Learned estimates of DFT results (not first-principles results).

We ran ML-HSE06 + SOC on the GaAsP (P fraction 0.1875)–GaAs heterointerface grown on In0.3125Al0.6875P(001) (remark: this method failed a lab check) and found that its conduction band lineup (GaAs measured from GaAs0.8125P0.1875) is -0.11 eV.
We ran ML-r2SCAN on K6SrZn14Ru7O39 in P-1, #2 and found that its electron effective mass m* is 13.5 m₀.
We ran ML-HSE06 on Pt on Zn's site in Ag2Zn3F8 in C2/m (remark: further charges may be stable) and found that its (-1/0) level relative to the valence band maximum is 3.17 eV.
When the GaAs–Al0.375Ga0.625As0.5625Sb0.4375 heterointerface grown on GaAs(001) is calculated with ML-HSE06 + SOC (remark: this method failed a lab check), the valence band lineup (GaAs measured from Al0.375Ga0.625As0.5625Sb0.4375) is -0.43 eV.